Values estimated by a neural network for possibly hypothetical materials.

Calculations on MgAg4Zn5 [P4/mmm] with ML-DFT (r2SCAN) yield a states at Fermi level with spin-orbit coupling of 0.240 per eV per atom.

Calculations on Au4Sn2GeBi [I4/mmm] with ML-DFT (r2SCAN) yield a sunlight absorbed by an opaque piece of 15.9 %.

With ML-DFT (r2SCAN), we obtain for NaHf2(PO4)3 [Fddd] a mean longitudinal polar phonon of 67.5 meV.

Calculations on InSe(0001) (R3m) with an YSi₂(103) (I4₁/amd) overlayer with ML-r2SCAN+rVV10 yield an interface dipole of -0.03 eV.

Calculations on the Ti-V-Pd compound TiVPd₁₄ [P4/mmm, tetragonal] with ML-DFT (r2SCAN) yield an interband ε2 (0.75 eV) of 74.

With ML-DD-r2SCANH with spin-orbit coupling, we obtain for Cd₆Te₃P₂S₆ [Fmmm, orthorhombic] an excess of the least direct gap over the band gap by DD-r2SCANH of 0.080 eV.

Calculations on Ba5La12Fe2Cu15Sn2 [Pm] with ML-DFT (r2SCAN) yield a resistivity times mean free path of 44.8 ×10⁻¹⁶ Ω m².

Calculations on the Ti-Ir compound Ti₃Ir₅ [P6̄, hexagonal] with ML-DFT (r2SCAN) yield an isochoric specific heat at 298 K of 0.170 J/(g K).

Calculations on ZrSAs [I4/mmm] with ML-DFT (r2SCAN) yield a hydrostatic bulk modulus of 114 GPa.

With ML-DFT (r2SCAN), we obtain for CuZnO2 [Pna21] a strongest infrared line of 439 cm-1.

Calculations on HfW₂(100) (Fd3̄m) on ZnF₂(110) (P4₂/mnm) with ML-r2SCAN+rVV10 with HSE06 band edges (remark: this method failed a lab check) yield a hole barrier of 5.18 eV.

With ML-HSE06 with spin–orbit coupling, we obtain for AlAs/In0.1875Ga0.8125As0.75Sb0.25 on Zn0.6875Cd0.3125Se(110) an estimated second layer's gap of 0.65 eV.

With ML-DFT (r2SCAN), we obtain for CaY₂Cu₃Pd₃Pt₃ [F4̄3m, cubic] a mean interband ε2 from 800 to 2500 nm of 43.0.

With ML-DFT (r2SCAN), we obtain for HfTiGe2O8 [I-4m2] a r2SCAN gap without the coupling of 3.25 eV.

With ML-r2SCAN+rVV10, we obtain for La₄PTe₃ [I4/mmm, tetragonal] an elastic constant (C11) of 149 GPa.

With ML-DFT (r2SCAN), we obtain for the Ti-Ir-Zn compound TiIrZn₂ [Imm2, orthorhombic] (remark: probably metallic, and in good metals electrons carry most of the heat) a minimum lattice thermal conductivity of 0.93 W/(m K).